Surrogate-model predictions

4H-SiC, K occupying one Si site in the first coordination shell of one S atom in place of a host C atom by ML-predicted HSE06 (remark: shallow levels aren't counted) => ε(0/-1) referenced to the valence band edge 1.51 eV